Estimated by a model fitted to DFT

| Compound | Symmetry | Case | Method | Result |
|---|---|---|---|---|
| 4H-SiC | - | Ge on C's site next to interstitial Fe | ML-HSE06 | defect-pair binding energy for Ge_C(0) + Fe_i(+2) → Ge_C–Fe_i(+2) 0.46 eV |
| wurtzite GaN | - | In on Ga's site next to interstitial Cu | ML-estimated HSE06 | fixed-charge binding energy for In_Ga(0) + Cu_i(+1) → In_Ga–Cu_i(+1) 0.1 eV |
| α-Al2O3 | - | In-on-Al substitution immediately neighbouring interstitial Li | estimated HSE06 | binding energy when E_F lies at the valence band's top -0.13 eV |
| α-quartz GeO2 | P3121 | Zn-on-Ge substitution adjacent to one Ba atom in place of a host Ge atom | surrogate HSE06 | binding energy (positive if they attract) (Ba_Ge(+1) + Zn_Ge(0) → Ba_Ge–Zn_Ge(+1)) 2.59 eV |